# A fitted model's guesses for materials that may not exist (not calculations)

Co(0001)/NaTaO₃(120) interface
functional: ML-r2SCAN+rVV10
remark: this method failed a lab check
work of separation: 1.03 J/m²

RbUBr₆ (No. 5)
functional: ML-hybrid DFT (HSE06)
predicted band gap: 2.81 eV

SiAlBOx glass (Si:Al:B = 58:29:13)
functional: ML-r2SCAN+rVV10
remark: a learned potential made the glass
Young's modulus: 69 GPa

CsClO₄ (No. 2)
functional: ML-DFT (r2SCAN)
hole mass: 23.6 m_e

Zr₄Ru₅Al (110) surface (No. 123)
functional: an ML model of the study of adsorption in HSE06+D4 (starting from r2SCAN's structures)
adsorption energy of F by HSE06+D4: -2.14 eV

Ba6Ti3Te2O18 (R-3m), (0001) surface
functional: ML-DFT (r2SCAN)
ionization energy: 4.86 eV

SrIn₄ThN₆ (No. 8)
functional: ML-DFT (PBEsol)
electronic permittivity: 8.3

CuInSeS (No. 24), In diffusion via vacancies, ion charge: 2, path: the easiest
functional: ML-HSE06 on a learned potential's paths
migration barrier: 0.98 eV

P3̄m1 ThCu₂P₂(0001)/Pnma Ca₃AsN(110) junction
functional: ML-r2SCAN+rVV10 with HSE06 band edges
valence offset (film less substrate): -0.38 eV

Mn₆In₂Ga₄O₂₁ (No. 227)
functional: ML-r2SCAN+rVV10
predicted band gap: 1.80 eV

LaIr₂ on a Si(111) substrate
functional: ML-DFT (r2SCAN)
interface energy: -0.49 J/m²

CdSe/GaAsSb (Sb content 50%) heterojunction, strained to GaSb (110)
functional: ML-HSE06+SOC
remark: this method failed a lab check
hole barrier from the first layer into the second: -1.28 eV

YCa (No. 194)
functional: ML-DFT (r2SCAN)
bulk modulus: 27.0 GPa

Mg4Fe5Rh29W (I-43m)
functional: ML-r2SCAN, quasi-harmonic to first order
mean linear thermal expansion at 300 K by r2SCAN: 9.5 10⁻⁶/K

Cu₃Au(111)/TiSi(001) interface
functional: ML-r2SCAN+rVV10
remark: this method failed a lab check
work of separation: 2.83 J/m²

In0.1875Ga0.8125Sb/In0.75Al0.25P on InAs(110)
functional: ML-HSE06+SOC
remark: this method failed a lab check
electron barrier from the first layer into the second: -0.37 eV